Values estimated by a neural network for possibly hypothetical materials (not first-principles results)

glassy Co34H27N39 (ρ = 2.895 g/cm³)
functional: ML-r2SCAN+rVV10
remark: a learned potential made the glass
elastic modulus: 290 GPa

glassy Ge4In4Se73Te19
functional: ML-r2SCAN+rVV10
remark: a learned potential made the glass
elastic modulus: 15.4 GPa

glassy Mg39Si16Te45
functional: ML-r2SCAN+rVV10
remark: a learned potential made the glass
elastic modulus: 35.1 GPa

glassy Zn0.53Sn0.24W0.23O1.7
functional: ML-r2SCAN+rVV10
remark: a learned potential made the glass
elastic modulus: 83 GPa

glassy LaHfScOxNy (La:Hf:Sc = 53:32:15, O:N = 50:50)
functional: ML-r2SCAN+rVV10
remark: a learned potential made the glass
elastic modulus: 95 GPa

glassy Ta0.83Ti0.17O2.415
functional: ML-r2SCAN+rVV10
remark: a learned potential made the glass
elastic modulus: 95 GPa

amorphous Si38Cu34Nb17Al11 oxide
functional: ML-r2SCAN+rVV10
remark: a learned potential made the glass
elastic modulus: 69 GPa

melt-quenched amorphous Ni75Ta21W4
functional: ML-r²SCAN
remark: a learned potential made the glass; the modulus is about 15% above a fully relaxed glass's
elastic modulus: 147 GPa